Machine-learning estimates, not calculations

Al2O3 in R-3c, interstitially diffusing Cd in the 0 charge state, corundum by ML-estimated r2SCAN => migration barrier 1.32 eV
wurtzite GaN, K on the Ga sublattice and Be at an interstitial site side by side by ML-HSE06 => complex binding energy, K_Ga(-2) + Be_i(+2) → K_Ga–Be_i(0) 2.78 eV